Machine-learning estimates, not calculations

TiO2 (space group I41/amd), mobile interstitial Pt [0], anatase | ML-predicted r2SCAN | rate-limiting migration barrier: 1.24 eV